Mg₃B₂N₄ [I4̄, #82], (101) slab, from the bulk band edges; ML-DFT (r2SCAN); ionization potential: 4.35 eV
CdGeN2 [I-42d], (103) surface, from the bulk band edges; ML-DFT (r2SCAN); ionization potential: 6.08 eV
Li₃P₁₁ [Cm, #8], (100) slab, from the bulk band edges; ML-r2SCAN+rVV10; ionization potential: 4.55 eV
Ba₂CoWO₆ [P1̄, #2], (11̄0) slab, from the bulk band edges; ML-r2SCAN+U; ionization potential: 4.29 eV